Machine-learning estimates, not calculations

P6/mmm NbAu2(11-20) on Pm-3m Pd3Sn(100) by ML-estimated r2SCAN+rVV10 => ideal work of separation 3.68 J m⁻²
hexagonal MoC(11-20) with a rhombohedral Bi(01-12) overlayer by ML-estimated r2SCAN+rVV10 => ideal work of separation 1.98 J m⁻²
I-42d CuGaS2(110) on C2221 Y3TaO7(100) by ML-estimated r2SCAN+rVV10 => ideal work of separation 0.97 J m⁻²
Pnnm Pd2B(010) on Pm-3m HoHg(110) by ML-estimated r2SCAN+rVV10 => ideal work of separation 2.93 J m⁻²